Estimates, from a fitted model

Columns: ML-estimated band gap [eV]; ML-estimated thermal conductivity [W m⁻¹ K⁻¹]; ML-estimated Debye temperature Θ_D [K]
Sn2GeO4 | 2.59 2.73 296
LaMgNa₆CsTe₆ | 2.43 0.73 177
Mg₂.₉₅Zn₀.₀₅P₂ | 1.87 4.70 439
Ba₂Hf₀.₀₃Zr₀.₉₇F₈ | 8.09 1.64 289
KBaLuO3 | 4.98 2.17 327
Sr₁.₄Mn₀.₆As | 1.08 2.48 243
Sn₀.₀₆Ca₀.₉₄S | 3.91 5.7 419
Yb₀.₂₅Lu₀.₇₅In₃S₆ | 1.48 1.29 258